Ge0.78125Si0.21875/GaAs heterostructure on a (001) In0.125Al0.875P substrate / ML-HSE06 with spin–orbit coupling (remark: this method failed a lab check) / ΔEc (GaAs relative to Si0.21875Ge0.78125): 0.08 eV
Zn0.875Mg0.125S0.4375Se0.5625/In0.125Al0.875P0.9375Sb0.0625 heterostructure on a (001) Si substrate / ML-HSE06 with spin–orbit coupling (remark: this method failed a lab check) / ΔEc (In0.125Al0.875P0.9375Sb0.0625 relative to Zn0.875Mg0.125S0.4375Se0.5625): -0.21 eV
GaSb0.0625P0.9375/Ge heterostructure on a (001) GaP substrate / ML-HSE06 with spin–orbit coupling (remark: this method failed a lab check) / ΔEc (Ge relative to GaP0.9375Sb0.0625): -0.20 eV
In0.375Al0.25Ga0.375As0.1875Sb0.8125/GaSb on GaSb(110) / ML-HSE06 with spin–orbit coupling (remark: this method failed a lab check) / ΔEc (GaSb relative to In0.375Al0.25Ga0.375As0.1875Sb0.8125): 0.03 eV
In0.125Ga0.875As0.125Sb0.875/InP heterostructure on a (001) InP substrate / ML-HSE06 with spin–orbit coupling (remark: this method failed a lab check) / ΔEc (InP relative to In0.125Ga0.875As0.125Sb0.875): -0.36 eV
Zn0.5625Cd0.4375Se/Si0.0625Ge0.9375 on Zn0.5625Cd0.4375Se(001) / ML-HSE06 with spin–orbit coupling (remark: this method failed a lab check) / ΔEc (Si0.0625Ge0.9375 relative to Zn0.5625Cd0.4375Se): -0.01 eV
In0.8125Ga0.1875As0.1875P0.8125/In0.5625Ga0.4375As on InP(001) / ML-HSE06 with spin–orbit coupling (remark: this method failed a lab check) / ΔEc (In0.5625Ga0.4375As relative to In0.8125Ga0.1875As0.1875P0.8125): -0.28 eV
Al0.625In0.375Sb/Zn0.5Cd0.5Se0.5625Te0.4375 heterostructure on a (001) GaSb substrate / ML-HSE06 with spin–orbit coupling (remark: this method failed a lab check) / ΔEc (Zn0.5Cd0.5Se0.5625Te0.4375 relative to In0.375Al0.625Sb): -0.73 eV